Source of all values: a machine-learned model estimating the named method's output, not calculations or measurements. Some random noise has been added.

Q: What is the surrogate HSE06 association energy (energy released on pairing, with all species neutral) for the nearest-neighbour pair of an extra H atom between lattice sites and the F interstitial in SiGe, ordered as zinc blende (the real alloy is random)? A: 1.42 eV.
For reference, the surrogate HSE06 pair binding energy (energy of the isolated neutral defects minus that of the neutral pair) for interstitial C and substitutional Cr on the Si site side by side in silicon is about 2.55 eV.
For the first-neighbour pair formed by the Co interstitial and Se at a site normally held by Si in SiGe, ordered as zinc blende (the real alloy is random), surrogate HSE06 gives the association energy (energy released on pairing, with all species neutral) as 0.79 eV.
In the case of a single Cu interstitial added to a single Te4V defect in germanium, the interstitial binding energy (relative to the existing neutral cluster and a distant neutral interstitial, positive if bound) from surrogate HSE06 is 1.1 eV.
For a system consisting of the As-on-Ge substitution adjacent to the Pt-on-Ge substitution in Ge (Fd-3m) (remark: all defects neutral), the surrogate HSE06 defect-pair binding energy is about 1.5 eV.
As for a pair of adjacent defects in SiGe comprising an interstitial Pt atom and the H_Si substitutional defect, the association energy (energy released on pairing, with all species neutral) with surrogate HSE06 comes out at 2.8 eV.
The stepwise interstitial binding energy that surrogate HSE06 assigns to a vacancy decorated with three Ga on adjacent substitutional sites in germanium after capturing an extra W atom between lattice sites (remark: all defects neutral) is 2.7 eV.
Within the surrogate HSE06 approximation, the interstitial detachment energy (cost of moving the added interstitial far from the cluster, all species neutral) for Al at an interstitial site bound to the vacancy-dopant cluster Ge2V in silicon takes the value 6.1 eV.
For the interstitial trapping energy (energy before capture minus energy after, neutral charge states throughout) of interstitial B attached to a vacant site bordered by one N in substitutional positions in germanium, surrogate HSE06 yields 4.5 eV.
Going by surrogate HSE06, the attachment energy (one extra neutral interstitial joining a neutral cluster, positive if bound) for a vacancy whose nearest neighbours include two C in germanium with the B interstitial attached should be about 5.3 eV.
Within the surrogate HSE06 approximation, the pairing energy (isolated neutral defects minus neutral pair, positive if bound) for substitutional F on the Ge site adjacent to one vanadium atom in place of a host Si atom in SiGe takes the value 2.61 eV.
In surrogate HSE06, the defect-defect binding energy associated with an interstitial Au atom directly beside the Hf_Si substitutional defect in Si (Fd-3m) (remark: all defects neutral) is 2.6 eV.
Applied to a vacancy decorated with one Zn and three As on adjacent substitutional sites in germanium, surrogate HSE06 gives the total binding energy (fully separated minus clustered, neutral charge states throughout) as 5.8 eV.
The surrogate HSE06 value of the neutral complex binding energy for a complex of an interstitial Ag atom and one In atom in place of a host Ge atom at nearest-neighbour separation in germanium is about 1.4 eV.
According to surrogate HSE06, the total binding energy for the vacancy-dopant cluster InZn2V in germanium (remark: all defects neutral) equals 3.1 eV.
With surrogate HSE06, the pair binding energy (energy of the isolated neutral defects minus that of the neutral pair) for a pair of adjacent defects in germanium comprising one O atom in an interstitial position and Sn occupying one Ge site is about -0.09 eV.
Going by surrogate HSE06, the neutral-state binding energy for Ru on the Ge sublattice as a nearest neighbour of Sb substituting for Si in SiGe, ordered as zinc blende (the real alloy is random) should be about 1.38 eV.
Surrogate HSE06 puts the binding energy (cost of moving the two defects far apart, all species neutral) for the nearest-neighbour pair of the Br-on-Ge substitution and Sn at a site normally held by Si in SiGe at 0.9 eV.
